ML-r²SCAN gives tetragonal Ag2Sc3Si3 in P4mm a formation energy from the elements of -0.55 eV atom⁻¹.

ML-r²SCAN gives monoclinic Ga3Pt4Sc2 in C2/m a predicted band gap of 0.00 eV.

ML-r2SCAN+rVV10 predicts that the (001) face of monoclinic F7HfSm in P21 has a surface energy σ of 0.53 J m⁻².

ML-r²SCAN predicts that BaSrPrDyO5 in Pbam (at 300 K) has a κ_L (isotopically pure) of 2.32 W m⁻¹ K⁻¹.

ML-r²SCAN gives the (114) surface of LiPaN2 in I41/amd (from the bulk band edges) an ionisation energy of 3.58 eV.

ML-HSE06 with spin–orbit coupling predicts that the InAlAs (In fraction 0.75)/CdSTe (Te fraction 0.375) heterojunction, coherently strained to (110)-oriented GaSb (remark: this method failed a lab check) has a valence band offset E_v(In0.75Al0.25As) − E_v(CdS0.625Te0.375) of 0.50 eV.

ML-r2SCAN+rVV10 gives triclinic AgAl3Br13P4S3Sm in P-1 a modulus of rigidity of 5.8 GPa.

ML-HSE predicts that S8H15F6Cl2P in P21/m has a predicted band gap of 3.97 eV.